Estimates only: a machine-learned model predicted what each named method would give, and no value below is a calculation or measurement. Some random noise has been added.

With the ML-predicted DFT-r2SCAN functional, the interfacial segregation energy for substitutional Be where RhGa meets Si(111) (remark: an idealized interface) works out to -1.2 eV.
Entry for the S-on-Si substitution located at the Si(100)/ScB2 (relaxed from COD 1510831) boundary (remark: an idealized interface): ML-predicted DFT-r2SCAN interfacial dopant segregation energy = -3.0 eV.
According to ML-predicted DFT-r2SCAN, the interface segregation energy (lowest-energy interface site minus semiconductor bulk site) for Si substituting for Ge at the Ge(110) face beneath a layer of LaGe (remark: an idealized interface) equals 0.1 eV.
The ML-predicted DFT-r2SCAN segregation energy per dopant atom for one Al atom in an interstitial position sitting between the NbAu2 film and the Si(100) surface (remark: an idealized interface) is -2.26 eV.
Q: What is the ML-predicted DFT-r2SCAN energy of segregation (dopant at the optimal interface site minus dopant in the semiconductor) for C on the Si sublattice at the YIn3 (relaxed from COD 1539399)/Si(100) interface (remark: an idealized interface)? A: -0.71 eV.
Applied to Ga on the Si sublattice at the interface of a-HfSiO4 on Si(100) (remark: an idealized interface; a learned potential made the glass), ML-predicted DFT-r2SCAN gives the interface segregation energy as 0.0 eV.
In ML-predicted DFT-r2SCAN, the solute segregation energy (energy with the dopant at its preferred interface site less that with it in the semiconductor) associated with Be on the Si sublattice sitting between the NbC (rock salt) film and the Si(100) surface (remark: an idealized interface) is -1.9 eV.
ML-predicted DFT-r2SCAN | Bi substituting for Si at an interface site in the Ga/Si(111) stack (remark: an idealized interface) | interface segregation energy (referenced to the dopant inside the semiconductor, negative if the best interface site attracts it) | about -1.5 eV
Method: ML-predicted DFT-r2SCAN; property: segregation energy (best interface site versus semiconductor bulk, negative values favour pile-up); structure: the As-on-Si substitution at the plane of contact between Zr3Au (relaxed from COD 1510331) and Si(110) (remark: an idealized interface); value: -0.7 eV.
With exchange and correlation described by ML-predicted DFT-r2SCAN, the segregation energy per dopant atom for the vanadium interstitial at the buried interface of Mg (hcp)-covered Si(100) (remark: an idealized interface) is -1.6 eV.
According to ML-predicted DFT-r2SCAN, the bulk-to-interface segregation energy for a single Ni interstitial at the plane of contact between Ir2Si and Si(111) (remark: an idealized interface) equals -1.5 eV.
This section concerns an extra Nb atom between lattice sites at the interface that Ge(100) forms with Mo2N (remark: an idealized interface), whose dopant segregation energy (positive if the dopant prefers the semiconductor interior to every interface site) in ML-predicted DFT-r2SCAN is -2.7 eV.
Going by ML-predicted DFT-r2SCAN, the interfacial segregation energy (energy at the preferred interface site, taking the semiconductor interior as zero) for the O interstitial at the plane of contact between BaSi and Si(100) (remark: an idealized interface) should be -1.76 eV.
For the segregation energy per atom (most stable interface position minus a position inside the semiconductor) for the TiSe/Si(100) interface with one P atom in place of a host Si atom (remark: an idealized interface), the ML-predicted DFT-r2SCAN value is -1.3 eV.
Estimated segregation energy per atom (most stable interface position minus a position inside the semiconductor) for Be on the Ge sublattice at an interface site in the EuSi2 (ThSi2 type)/Ge(110) stack (remark: an idealized interface) (ML-predicted DFT-r2SCAN): about -1.0 eV.
Next is interstitial Li sitting between the CuS2 film and the Si(100) surface (remark: an idealized interface), where ML-predicted DFT-r2SCAN puts the interfacial dopant segregation energy at -1.3 eV.
